According to ML-r²SCAN, a crystalline Ir₃Ni gate on a-ZrO₂, with 7 O/nm² at the interface (remark: a learned potential made the glass) has a unrelaxed work of separation of 1.75 J/m².

At the ML model of a dielectric-dependent hybrid with spin–orbit coupling level, PbGeO3/LaAlO3 on KTaO3(001) (remark: this method failed a lab check) shows a hole barrier from the first layer into the second of 0.70 eV.

According to ML-r2SCAN+rVV10, 2L-MgGa₂Se₄ (remark: this method failed a lab check) has a work of separation of 0.246 J/m².

At the ML-r2SCAN+U level, Ga₄Cd₃O₉ (Pnma, no. 62) shows an energy of formation of -1.80 eV/atom.

According to ML-r2SCAN+rVV10 with HSE06 band edges, a cubic ScSe(100) contact to tetragonal LaOBr(001) (remark: this method failed a lab check) has an electron barrier of 0.48 eV.

According to ML-r2SCAN+rVV10, MgCu2-type HfMo₂(110)/tetragonal AgInS₂(101) (remark: this method failed a lab check) has a work of separation of 3.20 J/m².

At the ML-r²SCAN level, ordered Sr₀.₈₇₅Ca₀.₁₂₅Ru₂O₆ (P31m, no. 157) shows a bulk modulus of 87 GPa.

According to ML-r2SCAN+rVV10, the Cs₂Bi₃RhCl₄F₈ (001) surface (Pnnm, no. 58) has a surface energy of 0.24 J/m2.